Estimated by a model fitted to DFT

When SrV₂O₆(001) covered by Ti₃AlN(110) is calculated with ML-predicted r2SCAN+rVV10 (remark: this method failed a lab check: work of separation), the work of separation W_sep is 3.08 J m⁻².